Surrogate-model predictions

Q: What does ML-predicted HSE06 give for a vacancy of Ga next to interstitial O in alpha-GaN (remark: shallow levels aren't counted)?
A: The transition level above valence band (+1/0) is 1.02 eV.

Task: estimate the surrogate HSE06 result for a single B atom replacing Mg paired with As substituting for Mg at nearest-neighbour distance in MgO (Fm-3m).
Answer: complex binding energy for total charge -1 2.32 eV

Task: estimate the estimated HSE06 result for the Hf-on-C substitution next to a single O atom replacing C in 4H-SiC.
Answer: binding energy (Fermi level at mid-gap) 0.94 eV

Q: What does ML-predicted r2SCAN give for Te on the O site paired with a O vacancy in charge state +2 in Al2O3 (R-3c) (corundum)?
A: The migration enthalpy is 3.23 eV.

Task: estimate the estimated HSE06 result for the nearest-neighbour configuration of Ag substituting for Ga and the Zn_Ga substitutional defect in zinc-blende GaAs.
Answer: fixed-charge binding energy for Ag_Ga(0) + Zn_Ga(-1) + h⁺ → Ag_Ga–Zn_Ga(0) 0.17 eV

Task: estimate the ML-HSE06 result for a complex of a Sc_In substitution and a Ni_i interstitial in bixbyite In2O3 (Ia-3).
Answer: charge-conserving binding energy for Sc_In(0) + Ni_i(+1) → Sc_In–Ni_i(+1) 0.21 eV

Task: estimate the ML-HSE06 result for the nearest-neighbour configuration of N at a site normally held by Ge and Cl at an interstitial site in diamond-cubic Ge (Fd-3m).
Answer: binding energy (positive if they attract) (between neutral defects) 2.17 eV

Task: estimate the ML-predicted r2SCAN result for Sc migration by the interstitial mechanism in YF3 (Pnma) (orthorhombic, charge +1).
Answer: migration barrier 1.12 eV

Q: What does ML-estimated HSE06 give for K on Zr's site next to interstitial Hf in Hf0.5Zr0.5O2 in hafnia's polar orthorhombic form, with Hf and Zr in alternate (001) planes?
A: The binding energy for K_Zr(-3) + Hf_i(0) → K_Zr–Hf_i(-3) is 0.74 eV.

Task: estimate the ML-predicted HSE06 result for O on N's site next to Y on Si's site in β-Si3N4.
Answer: Fermi-level-dependent binding energy at the valence band's top 1.11 eV

Q: What does ML-predicted hybrid DFT (HSE06) give for interstitial Si complexed with an interstitial vanadium atom in diamond cubic silicon?
A: The binding energy for Siᵢ′ + vanadiumᵢ× ⇌ (Siᵢ–vanadiumᵢ)′ (positive = bound) is 2.45 eV.

Q: What does ML-predicted r2SCAN give for vacancy-assisted Ge on Zn sites (with V_Zn) [0] in ZnO (wurtzite)?
A: The kinetic barrier to long-range diffusion is 1.72 eV.

Q: What does ML-predicted HSE06 give for a nearest-neighbor pair of Si in place of one In atom and a Cu atom occupying an In site in CuAu-I ordered InGaAs2 (an ordered alloy)?
A: The fixed-charge binding energy (q = -1) is 0.53 eV.

Task: estimate the ML-predicted HSE06 result for substitutional F on the O site next to one Mo atom in place of a host Hf atom in HfSiO4 (I41/amd).
Answer: complex binding energy, F_O(+1) + Mo_Hf(0) → F_O–Mo_Hf(+1) 0.21 eV

Task: estimate the ML-estimated r2SCAN result for N(i), q = -1 in LaAlO3 (rhombohedral).
Answer: migration barrier 1.34 eV

Q: What does ML-HSE06 give for C on O's site next to a vacancy of Si in α-quartz SiO2 (remark: shallow levels aren't counted)?
A: The transition level above valence band (-1/-2) is 5.42 eV.

Task: estimate the ML-predicted HSE06 result for a nearest-neighbor pair of Y in place of one Hf atom and P at an O site in monoclinic HfO2.
Answer: complex binding energy, P_O(+7) + Y_Hf(-1) → P_O–Y_Hf(+6) 1.8 eV

Task: estimate the surrogate r2SCAN result for the interstitial Mo atom [+2] in GeO2 (rutile).
Answer: activation energy for migration 1.76 eV

Q: What does surrogate HSE06 give for substitutional Zr on the Al site and the Ge_Al substitutional defect side by side in zinc-blende AlAs (F-43m)?
A: The pair binding energy at total charge 0 is 0.43 eV.

Task: estimate the ML-HSE06 result for a Zr_Be substitution paired with the Be vacancy in wurtzite BeO.
Answer: binding energy (positive if they attract) (Zr_Be(+2) + v_Be(0) → Zr_Be–v_Be(+2)) 1.17 eV

Task: estimate the estimated HSE06 result for Sn on C's site next to interstitial Li in cubic diamond (C).
Answer: binding energy (Fermi level at mid-gap) 0.67 eV

Q: What does ML-r2SCAN give for Br_int with charge +1 in zinc-blende ZnTe?
A: The long-range migration barrier is 0.59 eV.

Q: What does surrogate r2SCAN give for Al hopping via vacancies in TiSi2 (Fddd) (C54, on Si's site, paired with a vacancy of Si)?
A: The migration barrier is 1.04 eV.

Q: What does ML-estimated HSE06 give for the complex formed by a vanadium interstitial and a substitutional Na impurity at the Ga site in β-gallia (remark: shallow levels aren't counted)?
A: The transition level above valence band (+1/0) is 2.83 eV.

Q: What does ML-HSE06 give for substitutional Hf on the Ce site and the Ce interstitial on neighbouring sites in cubic CeO2?
A: The energy released by the reaction Hf_Ce(0) + Ce_i(+2) → Hf_Ce–Ce_i(+2) is 0.67 eV.

Q: What does ML-HSE06 give for Sb in place of one Ge atom beside B on the Si site in zinc-blende SiGe (F-43m) (an ordered alloy)?
A: The binding energy of the complex formed via B_Si(-1) + Sb_Ge(+1) → B_Si–Sb_Ge(0) is 0.51 eV.

Task: estimate the ML-predicted HSE06 result for vacancy-mediated Se diffusion in Y2O3 (Ia-3) (bixbyite, on O's site, paired with a vacancy of O, charge 0).
Answer: migration barrier 3.07 eV

Q: What does ML-predicted HSE06 give for the Sn interstitial with charge +2 in WSe2 (bulk 2H)?
A: The kinetic barrier to long-range diffusion is 1.53 eV.

Q: What does ML-estimated HSE06 give for a complex of a Sc atom occupying a B site and a Sc atom occupying a B site in hexagonal BN (remark: shallow levels aren't counted)?
A: The distance of the +2/+1 level below the conduction band is 5.5 eV.

Q: What does ML-estimated HSE06 give for Sn on Zr's site next to interstitial F in zircon, ZrSiO4?
A: The complex binding energy, Sn_Zr(0) + F_i(0) → Sn_Zr–F_i(0) is 0.04 eV.

Task: estimate the estimated HSE06 result for substitutional Nb on the Ga site and the Re_In substitutional defect on neighbouring sites in crystalline InGaZnO4, with Ga and Zn ordered in rows.
Answer: neutral binding energy 0.23 eV

Q: What does surrogate HSE06 give for N on interstitial sites in the +5 charge state in SnO2 (rutile)?
A: The migration barrier is 1.31 eV.